# Predictions of a model fitted to DFT for materials that may not exist (not first-principles results)

| Crystal | Theory | Density [g/cm³] |
|---|---|---|
| amorphous Ge₀.₄₃S₀.₃₇Se₀.₁₅Si₀.₀₅ | an ML model of a learned potential | 3.64 |
| amorphous Te₀.₃₉Ge₀.₃₇Sb₀.₂₄ | an ML model of a learned potential | 5.62 |
| amorphous Y₀.₃₄Sc₀.₂₈Sr₀.₂₁Si₀.₁₇O₁.₄₈ | an ML model of a learned potential | 4.23 |
| amorphous Mg₀.₈₁Si₀.₁₉Ox | an ML model of a learned potential | 2.87 |
| amorphous S₀.₆Si₀.₂₃Te₀.₁₇ | an ML model of a learned potential | 2.42 |
| amorphous As81Y13La6 oxide | an ML model of a learned potential | 3.93 |
| amorphous Si₀.₆₅Al₀.₂₂La₀.₁₃O₁.₈₂ | an ML model of a learned potential | 2.87 |
| amorphous As₀.₆₂Te₀.₃₂Si₀.₀₆ | an ML model of a learned potential | 4.93 |
| amorphous Si76Mo24 oxide | an ML model of a learned potential | 2.66 |
| amorphous Te₀.₇₂Sb₀.₂₈ | an ML model of a learned potential | 6.09 |
| amorphous Si76Mg24 oxynitride with 14% N | an ML model of a learned potential | 2.50 |
| amorphous Sb64Y33Al3 oxynitride with 23% N | an ML model of a learned potential | 5.14 |
| amorphous lanthanum silicon oxynitride (La₀.₆₂Si₀.₃₈O₁.₃₈₁N₀.₂₀₆) | an ML model of a learned potential | 5.17 |
| amorphous Ge₀.₅₁Y₀.₄₉O₁.₇₅ | an ML model of a learned potential | 4.48 |
| amorphous Al₀.₅₈Si₀.₄₂O₁.₇₁ | an ML model of a learned potential | 2.56 |
| amorphous S₀.₄₈Sb₀.₂₅Te₀.₁₆Ga₀.₁₁ | an ML model of a learned potential | 4.40 |
| amorphous As28Ge14Sb10S48 | an ML model of a learned potential | 3.49 |
| amorphous S₀.₄₇As₀.₃₅Si₀.₁₈ | an ML model of a learned potential | 2.59 |
| amorphous Si₀.₈₂Sr₀.₁₈Ox | an ML model of a learned potential | 2.64 |
| a-Si24.5Ta10O48.5N17 | an ML model of a learned potential | 4.05 |
| amorphous Mg₀.₅₃Y₀.₃₄Ta₀.₀₈Si₀.₀₅O₁.₃₄ | an ML model of a learned potential | 4.51 |
| amorphous S₀.₇₂Te₀.₂₆Ga₀.₀₂ | an ML model of a learned potential | 3.34 |
| amorphous S₀.₇₁Ga₀.₁₅Ge₀.₁₄ | an ML model of a learned potential | 2.63 |
| amorphous La₀.₆₃Si₀.₂₅Al₀.₁₂O₁.₆₃ | an ML model of a learned potential | 5.13 |